HfSn/InGaAs2(001) interface
functional: ML-r2SCAN meta-GGA
areal energy density of the interface: 0.11 J/m2